Estimated by a model fitted to DFT

| Crystal | Theory | Remark | Result |
|---|---|---|---|
| cubic MgAu (111)/hexagonal close-packed Os (0001) interface | ML-estimated r²SCAN+rVV10 | - | work of separation per unit area 3 J m-2 |
| cubic BN (110)/monoclinic LuNbO4 (010) interface | ML-estimated r²SCAN+rVV10 | - | work of separation per unit area 1.7 J m-2 |
| hexagonal WSe2 (0001)/monoclinic GdNbO4 (110) interface | ML-estimated r²SCAN+rVV10 | - | work of separation per unit area 0.3 J m-2 |
| pyrite-type PdAs2 (111)/trigonal Ge2Sb2Te5 (0001) interface | ML-estimated r²SCAN+rVV10 | this method failed a lab check: work of separation | work of separation per unit area 0.8 J m-2 |
| P63/m PrBr3(11-20) on I4/mmm Na4OI2(001) | ML-estimated r²SCAN+rVV10 | - | work of separation per unit area 0.2 J m-2 |
| orthorhombic MoP2 (111)/cubic NaCl (100) interface | ML-estimated r²SCAN+rVV10 | this method failed a lab check: work of separation | work of separation per unit area 0.3 J m-2 |
| tetragonal Zr5Te4 (110)/cubic RuAl (110) interface | ML-estimated r²SCAN+rVV10 | - | work of separation per unit area 2 J m-2 |
| Fm-3m TbAs(100) on P6/mmm LaGa2(10-11) | ML-estimated r²SCAN+rVV10 | - | work of separation per unit area 1.3 J m-2 |
| tetragonal Pt2Si (100)/orthorhombic ZrGe2 (001) interface | ML-estimated r²SCAN+rVV10 | - | work of separation per unit area 2.5 J m-2 |
| Pm-3m ZrRu(100) on Cmcm Pd3S(001) | ML-estimated r²SCAN+rVV10 | - | work of separation per unit area 4.6 J m-2 |
| polar orthorhombic hafnia-structured ZrO2 (110)–Ag (001) interface | ML-estimated r²SCAN+rVV10 | this method failed a lab check: a work of adhesion's change between two substrates | interface separation energy 0.9 J m-2 |
| MoSi-terminated Mo3Si (001)–RuAl (110) interface | ML-estimated r²SCAN+rVV10 | this method has passed no lab check, and failed one on pairs that react | interface separation energy 4.4 J m-2 |
| cubic CoSi2 (111)/face-centered cubic Pt (110) interface | ML-estimated r²SCAN+rVV10 | - | work of separation per unit area 4.3 J m-2 |
| Fm-3m TbAs(100) on I-42d CdGeAs2(100) | ML-estimated r²SCAN+rVV10 | this method failed a lab check: work of separation | work of separation per unit area 0.9 J m-2 |
| hexagonal Y5Ge3 (10-10)/half-Heusler TaRuSb (110) interface | ML-estimated r²SCAN+rVV10 | this method failed a lab check: work of separation | work of separation per unit area 2.8 J m-2 |
| CrSi2-type NbGe2 (10-10)/hexagonal CdSe (11-20) interface | ML-estimated r²SCAN+rVV10 | this method failed a lab check: work of separation | work of separation per unit area 1.2 J m-2 |